Compound  Symmetry  System  Theory  Remark  Result
amorphous SiO2/HfO2 with an oxide layer of 75% U and 25% Y  -  -  ML-r²SCAN  a learned potential made the glass; this method failed a lab check; the HfO2 is largely crystalline  ΔVth -0.20 V
Sc2Pt–boron phosphide (110) interface  -  -  ML-r2SCAN with HSE06 band edges  this method failed a lab check  electron Schottky barrier 1.2 eV
cubic Na2BiTaO6  Fm-3m  -  ML-HSE  -  ΔEf -1.8 eV per atom
triclinic PdB12S11O54  P1  -  ML-r2SCAN+rVV10  -  average electron effective mass 27 m_e
monoclinic AgAl3As2Te2  C2  (001) facet  ML-r2SCAN+rVV10  -  VBM depth below vacuum 5.3 eV
P3121 Te(10-10) on P-4m2 AlGaAs2(100) [zincblende (110)]  -  -  ML-r2SCAN+rVV10 with HSE06 band edges  -  valence band offset (Te relative to AlGaAs2) 0.6 eV
triclinic Cu8OsSi3Se12  P1  Si-on-Se antisite defect, defect formation energy minimized over growth conditions  ML-r2SCAN with HSE06 band edges  further charges may be stable  defect formation enthalpy with the Fermi energy at midgap 2.1 eV
LaCu2–indium arsenide (001) interface  -  -  ML-r2SCAN with HSE06 band edges  this method failed a lab check  electron Schottky barrier -0.7 eV
film of crystalline Mo3Ta on alumina, with 2 O/nm² at the interface  -  -  ML-r²SCAN  a learned potential made the glass; this method failed a lab check  effective workfunction Φ_eff 4.2 eV
YZn12–gallium nitride (000-1) interface  -  -  ML-r²SCAN  -  interfacial energy 1.3 J/m²
InAlAs (In fraction 0.0625)/aluminum antimonide heterostructure grown on AlSb(001)  -  -  ML-HSE06+SOC  this method failed a lab check  conduction band offset (AlSb relative to In0.0625Al0.9375As) 0.7 eV
Si0.89Al0.11O1.013N0.621 glass  -  -  ML-r2SCAN+rVV10  a learned potential made the glass  formation energy -2.2 eV per atom
P63/mmc BaAgP(10-10) on F-43m GaAs(110), fit 2  -  -  ML-r2SCAN+rVV10 with HSE06 band edges  -  valence band offset (BaAgP relative to GaAs) 0.7 eV
RhGe on AlGaN2(000-1)  -  -  ML-r²SCAN  -  interfacial energy 2.1 J/m²
WIr3 on CdTe(001)  -  -  ML-r²SCAN  -  interfacial energy 1.6 J/m²
Al0.0625Ga0.9375As0.125Sb0.875/InPSb (Sb fraction 0.25) heterostructure grown on In0.8125Ga0.1875As(001)  -  -  ML-HSE06+SOC  this method failed a lab check  conduction band offset (InP0.75Sb0.25 relative to Al0.0625Ga0.9375As0.125Sb0.875) -0.5 eV
zirconium trisulfide monolayer/bismuth(0001)  -  -  ML-r2SCAN+rVV10  -  work of separation without relaxation 0.3 J/m²
triclinic La5ScZnPbO12  P-1  -  ML-r²SCAN  -  hole effective mass mp* 2.6 m_e
TlSr3Sb2I3  R3m  -  ML-HSE  -  estimated band gap 1.1 eV
Mg2In4Ni2HRh4  R3m  (11-20) surface  ML-GGA-PBEsol  -  specific surface energy 1.4 J/m²
Ba3In6Pd3Rh  P213  (210) surface  ML-r²SCAN  -  specific surface energy 0.8 J/m²
monoclinic Ti2Mn3F14  C2  temp. 300 K  ML-r2SCAN+U  -  κ_lat without phonon-isotope scattering 1.5 W/(m·K)
Hf8Ni21  P-1  -  ML-GGA-PBEsol  -  modulus of elasticity in shear 77 GPa
orthorhombic Ag2MgI4  Pmn21  (010) facet, from the bulk band edges  ML-HSE  -  VBM depth below vacuum 6.8 eV
tetragonal Li2CdNpF8  I-4  -  ML-r²SCAN  -  average electron effective mass 38 m_e
triclinic Y11AlF36  P1  -  ML-r²SCAN  -  modulus of elasticity in shear 48 GPa
YAg on AlN(000-1)  -  -  ML-r²SCAN  -  interfacial energy 1.2 J/m²
Mg3Zr5Sc5TiCo6  Cmmm  -  ML-r²SCAN  -  estimated band gap 0.0 eV
Hf2ZrAuN  P4/mmm  -  ML-HSE  -  estimated band gap 0.0 eV
SnHfO4  P21/c  (010) surface  ML-r²SCAN  -  specific surface energy 1.4 J/m²
52.2SiO2·22.3Al2O3·20.4HfO2·5.1La2O3 glass  -  -  ML-r2SCAN+rVV10  a learned potential made the glass  material density 4.1 g/cc
monoclinic W23OsRh48  Pm  -  ML-r²SCAN  -  ΔEf -0.2 eV per atom